Q: What does ML-r2SCAN+rVV10 with HSE06 band edges give for a Tl2BeF4(001)/CdTe(110) heterostructure?
A: The valence band offset ΔEv (positive if lower in CdTe) is -2.2 eV.

Q: What does ML-HSE06 with spin–orbit coupling give for Al0.8125Ga0.1875As0.0625Sb0.9375/In0.4375Al0.375Ga0.1875As, (001) orientation, at the in-plane lattice constant of InP (remark: this method failed a lab check)?
A: The conduction band offset ΔEc (positive if lower in Al0.8125Ga0.1875As0.0625Sb0.9375) is -0.5 eV.

Q: What does ML-r²SCAN give for Dy3GaSe6 [Pnnm, No. 58]?
A: The shear modulus of elasticity is 37 GPa.

Q: What does ML-r²SCAN give for Ac7InAg2Sn7Ge8 [P2/m, No. 10]?
A: The E_form is -0.6 eV atom⁻¹.

Q: What does ML-r2SCAN+rVV10 with HSE06 band edges give for Nb3Si2(110) on a rhombohedral LaAlO3(0001) substrate, lattice match 2 (remark: this method failed a lab check)?
A: The n-type SBH is 0.9 eV.

Task: estimate the ML-r²SCAN result for Te19.4Ba16.3Si3.1O61.2 glass (remark: a learned potential made the glass).
Answer: static dielectric constant 13

Task: estimate the ML-r2SCAN+rVV10 with HSE06 band edges result for monolayer Bi2Te3 on Cd(0001) (remark: this method failed a lab check).
Answer: n-type SBH -0.8 eV

Q: What does ML-r²SCAN give for a dilute solid solution of titanium in Ag [Fm-3m, No. 225]?
A: The impurity solution energy relative to its pure element is 0.6 eV.

Task: estimate the ML-r²SCAN result for Ag2VO2(PO4) [C2/m, No. 12] (remark: without LO-TO splitting).
Answer: top zone-centre optical mode 1100 cm⁻¹

Task: estimate the ML-r2SCAN+U result for a neutral O vacancy in Cu2FeCrO4 [P-43n] (O-rich).
Answer: formation energy 4.2 eV

Task: estimate the ML-r2SCAN+rVV10 with HSE06 band edges result for a Mg(Zn) center in Zn2Sn2As3P [C2, No. 5] (remark: further charges may be stable).
Answer: (+/0) defect level above the top of the valence band 0.0 eV

Q: What does ML-r2SCAN+rVV10 give for P63/mmc Pt2B(10-10) on Fm-3m Rh(110), fit 3 (remark: this method failed a lab check)?
A: The work of separation (WoS) is 4.1 J m⁻².

Q: What does ML-r2SCAN with hybrid band edges give for the a-Mg0.8Ti0.2O1.2/Si interface (remark: a learned potential made the glass; this method failed a lab check)?
A: The conduction band offset ΔEc (positive if lower in Si) is 1.4 eV.

Q: What does ML-r2SCAN on a learned potential's paths give for vacancy-mediated tungsten self-diffusion in WCrB [Pnma, No. 62] (path: the easiest)?
A: The migration barrier Em is 3.1 eV.

Q: What does ML-r2SCAN+rVV10 give for a PdSi2Se3(10-11) slab [P-3m1, No. 164]?
A: The specific surface energy is 0.4 J m⁻².

Q: What does ML-r²SCAN give for NaCoO2 [P4/nmm, No. 129]?
A: The E_form is -1.4 eV atom⁻¹.

Q: What does ML-r2SCAN+rVV10 with HSE06 band edges give for Pb(001) on top of MgO(001) (rock salt type)?
A: The n-type SBH is 3.9 eV.

Task: estimate the ML-r2SCAN+rVV10 result for a Cu2ZrTeS2(201) slab [C2/m, No. 12].
Answer: specific surface energy 0.4 J m⁻²

Q: What does ML-HSE give for BaBr2·2H2O [C2/c, No. 15]?
A: The electronic part of the relative permittivity (εel) is 2.9.

Q: What does ML-r2SCAN+rVV10 give for the (113) surface of Y6Si2Te3S [C2/m]?
A: The specific surface energy is 0.8 J m⁻².

Task: estimate the ML-r2SCAN+rVV10 result for Rh(001) on top of BiOCl(001) (matlockite type) (remark: this method failed a lab check).
Answer: interfacial cleavage energy 0.8 J m⁻²

Q: What does ML-r2SCAN+U give for a neutral V(O) center in Co2ScSbO6 [R3, No. 146] (O-rich)?
A: The formation energy is 4.1 eV.

Task: estimate the ML-r²SCAN result for Ba2HfS5 [P2, No. 3] (remark: without LO-TO splitting).
Answer: top zone-centre optical mode 485 cm⁻¹

Q: What does ML-r2SCAN+rVV10 with HSE06 band edges give for the TaN(110)/1L PdS2 contact (remark: this method failed a lab check)?
A: The n-type SBH is 1.2 eV.